Rough figures, taken from calculations and perturbed at random

c-Si, Au in place of one Si atom next to Ga substituting for Si by approximate HSE06 => location of ε(+1/0) above the valence band edge 0.07 eV